Mg3Ni2Ga3 in Cmcm, orthorhombic | ML-r2SCAN meta-GGA | lowest plasmon energy: 14.2 eV
V4CoIn5 in P4/mmm | ML-r2SCAN meta-GGA | lowest plasmon energy: 13.6 eV
Sn3GaBi2 in C2/m, monoclinic | ML-r²SCAN+rVV10 | lowest plasmon energy: 13.8 eV
YbScB4 in P6/mmm, hexagonal | ML-r2SCAN meta-GGA | lowest plasmon energy: 18.8 eV
B6As12Ir3Pd2 in I-43m, cubic | ML-r2SCAN meta-GGA | lowest plasmon energy: 20.7 eV
VRh5In4 in P4/mmm, tetragonal | ML-r2SCAN meta-GGA | lowest plasmon energy: 12.3 eV
Zr2TaSc6 in P6/mmm, hexagonal | ML-r2SCAN meta-GGA | lowest plasmon energy: 12.4 eV
ThRhSi3 in I4mm, tetragonal | ML-r2SCAN meta-GGA | lowest plasmon energy: 17.0 eV
Ni6BiGe in Pmm2, orthorhombic | ML-r2SCAN meta-GGA | lowest plasmon energy: 17.1 eV
BaAu2BiMg in P21/m | ML-r²SCAN+rVV10 | lowest plasmon energy: 10.1 eV
MgZr6Ag9Bi4 in R3m, rhombohedral | ML-r2SCAN meta-GGA | lowest plasmon energy: 12.7 eV
Mg6Al9Ga9Ni4 in Fmmm, orthorhombic | ML-r2SCAN meta-GGA | lowest plasmon energy: 14.7 eV
CeTc4P2 in P42/mnm, tetragonal | ML-r2SCAN meta-GGA | lowest plasmon energy: 19.9 eV
Ca2Cu4GaBi3 in P-4m2, tetragonal | ML-r2SCAN meta-GGA | lowest plasmon energy: 12.7 eV
Al2Zn7Fe7Co14N8 in C2/m | ML-r2SCAN meta-GGA | lowest plasmon energy: 15.6 eV
CaCuAlGe2 in I-4m2 | ML-r2SCAN meta-GGA | lowest plasmon energy: 15.1 eV